Estimates from a network trained on simulations for materials that may not exist

Al₂GeO₅ [Cmcm] | ML-r2SCAN shifted to the HSE06 gap | long-wavelength birefringence: 0.0243
R-3 CaSnF6(01-12) on Fm-3m Li2Se(111) | ML-r2SCAN+rVV10 with HSE06 band edges | conduction band offset (CaSnF₆ relative to Li₂Se): -1.80 eV
NbCo₈ [Fmmm] | ML-r2SCAN | ρλ along the most favorable axis: 10.7 ×10⁻¹⁶ Ω m²
RbLi₂F₇ [C2/c] | ML-HSE06 | predicted smallest valence-to-conduction band separation at the same k-point: 3.51 eV